These calculated values have been blurred a little, so none is exact.

Method: approximate DFT (r2SCAN); property: three-dimensional migration energy; structure: B migration by the interstitial mechanism in ZrSiO4 (I41/amd, zircon-type, charge -1); value: 1.3 eV.
For the three-dimensional migration energy of Hf migration by the interstitial mechanism in Si (Fd-3m, diamond-cubic, charge +1, unpaired electrons: 3) (remark: If the spin changes on the way, to 1 unpaired electrons, the barrier in r2SCAN could be as low as 2.18 eV; If the spin changes on the way, to 1 unpaired electrons, the barrier in HSE06 could be as low as 2.21 eV), approximate DFT (r2SCAN) yields 2.32 eV.
The approximate DFT (r2SCAN) functional places the three-dimensional migration energy for interstitial Fe (Fe_i) diffusion in bixbyite scandium sesquioxide (Ia-3, q = +1, unpaired electrons: 3) at about 0.81 eV.
Within the approximate hybrid DFT (HSE06) approximation, the migration barrier Em in the [0 1 0] direction for interstitial H (H_i) diffusion in orthorhombic disilicon dinitride oxide (Cmc2_1, q = -1) takes the value 0.58 eV.
Modelling interstitial Pt (Pt_i) diffusion in bulk 2H-tungsten(IV) selenide (P6_3/mmc, q = 0) with approximate hybrid DFT (HSE06), one finds that the E_mig within the (0 0 1) plane is about 0.72 eV.
Going by approximate DFT (r2SCAN), the E_mig within the (0 0 1) plane for interstitial Ni (Ni_i) diffusion in rhombohedral lithium metatantalate (R3c, q = 0) should be 0.45 eV.
With the approximate DFT (r2SCAN) functional, the migration barrier Em in the [0 1 0] direction for Zr migration by the interstitial mechanism in Al2O3 (C2/m, θ-phase, charge +4) (remark: r2SCAN's barrier changed by +0.51 eV from the smaller supercell to the larger, so it may not be converged in the cell's size; In r2SCAN a form with the displaced host atom further from the guest, or the host further rearranged, lies up to 0.3 eV below the lowest compact form) works out to about 1.8 eV.
Property: three-dimensional migration energy; system: Cu migration by the interstitial mechanism in Si (Fd-3m, diamond-cubic, charge 0, unpaired electrons: 1) (remark: At the lowest form or the saddle a carrier is only weakly bound, and spreads over much of the supercell); approximate hybrid DFT (HSE06) value: about 0.4 eV.
In the case of interstitial Sb (Sb_i) diffusion in ordered crystalline indium gallium zinc oxide (P2/m, q = +3) (remark: In r2SCAN a form with the displaced host atom further from the guest, or the host further rearranged, lies up to 0.3 eV below the lowest compact form), the migration barrier Em in the [0 1 0] direction from approximate hybrid DFT (HSE06) is 1.33 eV.
Within the approximate hybrid DFT (HSE06) approximation, the three-dimensional migration energy for diffusion of Te-site Cl via Te vacancies in zinc-blende cadmium(II) telluride (F-43m, q = +1) (remark: The lowest form's or the saddle's largest moves, in the smaller cell and then in HSE06, add up to over 0.8 Å, so HSE06's value is less sure) takes the value 1.5 eV.
As for interstitial Ca (Ca_i) diffusion in zinc-blende ZnS (F-43m, q = +2), the three-dimensional migration energy with approximate hybrid DFT (HSE06) comes out at 0.8 eV.
According to approximate hybrid DFT (HSE06), the three-dimensional migration energy for diffusion of Zn-site Cu via Zn vacancies in zinc-blende ZnTe (F-43m, q = -3) (remark: The guest and the vacancy have formal charges of one sign, so they may repel, and be kept together only by the definition) equals 1.17 eV.
The approximate hybrid DFT (HSE06) value of the migration barrier Em in the [0 1 0] direction for interstitial Na (Na_i) diffusion in orthorhombic yttrium(III) fluoride (Pnma, q = +1) is about 1.31 eV.
Result for Ge migration by the interstitial mechanism in BN (P63/mmc, hexagonal, charge +2), approximate DFT (r2SCAN) level, E_mig within the (0 0 1) plane: 0.74 eV.
